According to ML-r2SCAN+rVV10, SnBaSb2S6 in Imm2 has an effective mass of holes of 1.0 mₑ. According to ML-DFT (r2SCAN), Mo2S2IBr in I41/acd has an effective mass of holes of 5 mₑ. According to ML-DFT (r2SCAN), CuSrTeF in P4/nmm has an effective mass of holes of 0.7 mₑ. At the ML-r2SCAN+rVV10 level, AuCs3Se2 in R-3c shows an effective mass of holes of 4 mₑ. According to ML-r2SCAN+rVV10, Mg3Ca3Ba3Ge3Te4O24 in P-1 has an effective mass of holes of 4 mₑ. According to ML-r2SCAN+U, CoV6O15 in P4/n has an effective mass of holes of 13 mₑ. According to ML-HSE06 with spin-orbit coupling where it matters, averaged at 300 K, over all directions, ordered Cs0.5Na0.5Se in P6_3/mmc has an average hole effective mass (HSE06) of 1.8 mₑ. At the ML-r2SCAN+rVV10 level, K2LiPuAgSe4 in P4/n shows an effective mass of holes of 1.7 mₑ. According to ML-DFT (r2SCAN), Na2Y2O(BO3)2 in P21/c has an effective mass of holes of 7 mₑ. At the ML-r2SCAN+rVV10 level, In7V6Pr2Br9Cl24 in P2_1/m shows an effective mass of holes of 11 mₑ. According to ML-r2SCAN+rVV10, Ag2ZrI2Br4 in C2/m has an effective mass of holes of 1.2 mₑ. According to ML-r2SCAN+rVV10, Fr3Li3UO6 in R-3 has an effective mass of holes of 4 mₑ. At the ML-DFT (r2SCAN) level, ordered PbTe0.5S0.5 in R-3m shows an effective mass of holes of 0.15 mₑ. At the ML-r2SCAN+rVV10 level, PuLi2K2Te4 in C2/m shows an effective mass of holes of 1.3 mₑ. According to ML-DFT (r2SCAN), Mo5Y36SeO72 in P-1 has an effective mass of holes of 10 mₑ. According to ML-DFT (r2SCAN), HgGd2S4 in P-1 has an effective mass of holes of 1.4 mₑ. According to ML-r2SCAN+rVV10, SrCu3As2PbO11 in Pmn2_1 has an effective mass of holes of 5 mₑ. At the ML-r2SCAN+U level, NiSr3Sb2O9 in C2/m shows an effective mass of holes of 1.6 mₑ. At the ML-DFT (r2SCAN) level, Sc4LiRb5F18 in P-1 shows an effective mass of holes of 35 mₑ. At the ML-r2SCAN+rVV10 level, Tl5LaBr8 in I-4 shows an effective mass of holes of 1.8 mₑ. According to ML-r2SCAN+rVV10, LiSn2O6H3 in Pnma has an effective mass of holes of 5 mₑ. At the ML-r2SCAN+U+rVV10 level, Al2NiCl8 in C2/c shows an effective mass of holes of 9 mₑ. According to ML-r2SCAN+rVV10, Cs2KLaBr6 in P21/c has an effective mass of holes of 11 mₑ. According to ML-DFT (r2SCAN), Na2GeO6H6 in R-3 has an effective mass of holes of 9 mₑ.